Calculated results with some random noise added

α-alumina, C atom occupying an O lattice site paired with a Zr atom occupying an Al lattice site; approximate HSE06 hybrid DFT (remark: C_O–Zr_Al(+7) has rearranged away from the named sites; C_O–Zr_Al(+7) may not be converged; the host may rearrange around C_O–Zr_Al(+7); C_O(+6) may not be converged); complex binding energy (C_O[6+] + Zr_Al[+] → (C_O–Zr_Al)[7+], positive = bound) -2.92 eV
ferroelectric orthorhombic hafnium oxide, Sc atom occupying a Hf lattice site paired with a Sr atom occupying a Hf lattice site; approximate HSE06 hybrid DFT (remark: the host may rearrange around Sc_Hf–Sr_Hf(+2); the host may rearrange around Sr_Hf(+2)); complex binding energy (Sc_Hf[0] + Sr_Hf[2+] → (Sc_Hf–Sr_Hf)[2+], positive = bound) 0.59 eV
α-quartz silica, N atom occupying an O lattice site paired with a Sn atom occupying a Si lattice site; approximate HSE06 hybrid DFT (remark: the host may rearrange around N_O–Sn_Si(+3); N_O–Sn_Si(+3) may not be converged; the host may rearrange around N_O–Sn_Si(+2)); trap level E_t − E_v (3+/2+) 0.15 eV
In2O3 (Ia-3), S migration by the interstitial mechanism, bixbyite, charge +2; approximate HSE06 hybrid DFT; three-dimensional migration energy 1.84 eV
wurtzite gallium nitride, In atom occupying a Ga lattice site paired with a Ga vacancy; approximate HSE06 hybrid DFT (remark: In_Ga–v_Ga can rearrange into a lower defect); trap level E_t − E_v (0/−) 1.45 eV
BN (P63/mmc), Cu migration by the interstitial mechanism, hexagonal, charge +1; approximate HSE06 hybrid DFT (remark: The lowest form's or the saddle's largest moves, in the smaller cell and then in HSE06, add up to over 0.8 Å, so HSE06's value is less sure); 2D migration barrier in the (0 0 1) plane 0.24 eV
wurtzite aluminum nitride, Ga atom occupying an Al lattice site paired with a S atom occupying a N lattice site; approximate HSE06 hybrid DFT; complex binding energy (neutral pair from neutral constituents, positive = bound) 0.57 eV
hexagonal La2O3 (P-3m1), Al on La's site next to Si on La's site; approximate HSE06 hybrid DFT; complex binding energy (neutral pair from neutral constituents, positive = bound) -0.19 eV
zinc-blende SiGe (F-43m), vacancy of Ge next to interstitial H, an ordered alloy; approximate HSE06 hybrid DFT (remark: v_Ge–H_i(0) can rearrange into a lower defect; v_Ge–H_i(-1) can rearrange into a lower defect); trap level E_t − E_v (0/−) 0.49 eV
diamond-cubic Ge (Fd-3m), C on Ge's site next to C on Ge's site; approximate HSE06 hybrid DFT; trap level E_t − E_v (2−/3−) 0.55 eV
4H-silicon carbide, Cl atom occupying a C lattice site paired with a C vacancy; approximate HSE06 hybrid DFT (remark: Cl_C–v_C(0) has rearranged away from the named sites); complex binding energy (neutral pair from neutral constituents, positive = bound) 3 eV
zinc-blende aluminum arsenide (F4̄3m, no. 216), diffusion of interstitial Ti, charge state +1, unpaired electrons: 3; approximate r2SCAN meta-GGA; three-dimensional migration energy 2.3 eV
β-silicon nitride, P atom occupying a Si lattice site paired with a Si vacancy; approximate HSE06 hybrid DFT (remark: the host may rearrange around P_Si–v_Si(-2); P_Si–v_Si can rearrange into a lower defect; v_Si can rearrange into a lower defect); complex binding energy (P_Si[+] + V_Si[3−] → (P_Si–V_Si)[2−], positive = bound) 2.33 eV
monoclinic ordered Hf₀.₅Zr₀.₅O₂ (Pc, no. 7), Sc atom occupying a Hf lattice site paired with an interstitial H atom, atomically ordered alloy; approximate HSE06 hybrid DFT; trap depth E_c − E_t (+/0) 5.31 eV
BeO (P63mc), N migration by the interstitial mechanism, wurtzite, charge -1; approximate r2SCAN meta-GGA; three-dimensional migration energy 1.75 eV
diamond cubic silicon (Fd3̄m, no. 227), substitutional Zn dopant paired with an interstitial Fe atom; approximate HSE06 hybrid DFT; complex binding energy (Zn_Si[2−] + Feᵢ[+] → (Zn_Si–Feᵢ)[−], positive = bound) 0.95 eV